formula; symmetry; case; theory; remark; ε(0/+) − E_v [eV]
KGe3As3; Pbam; K vacancy; ML-r2SCAN with HSE06 band edges; further charges may be stable; 0.0